Surrogate-model predictions

At the surrogate r2SCAN+rVV10 level, BaO(100)/cubic CdS(100) shows a work of separation of 0.78 J/m².